# A fitted model's guesses for known or invented materials

compound  symmetry  system  functional  remark  result
Pnma CaH2(001) on P-1 HfZrO4(001) [baddeleyite (001)]  -  -  ML-r2SCAN+rVV10 with HSE06 band edges  -  valence offset (film less substrate) 1.52 eV
Cd2Si5P8  Cmc2_1  (010) slab  ML-r2SCAN  -  ionization energy 5.47 eV
a-ZrO2 with a LuPb metal gate  -  -  ML-r2SCAN  a learned potential made the glass  unrelaxed work of separation 2.83 J/m²
Li3Cr3SiS8  R-3m  -  ML-r2SCAN  -  hole mass 1.90 m_e
Al(001) on ZrO2(210) (polar orthorhombic hafnia type)  -  -  ML-r2SCAN+rVV10 with HSE06 band edges  -  electron barrier 1.34 eV
GeIrSe  Pca21  -  ML-r2SCAN+rVV10  -  estimated band gap 0.00 eV
amorphous Ge17Se42S41  -  -  ML-r2SCAN with HSE06's shift  a learned potential made the glass; this method failed a lab check  estimated Tauc gap 1.97 eV
BaCaMn2O6  P63/mmc  -  ML-r2SCAN+U  -  hole mass 2.49 m_e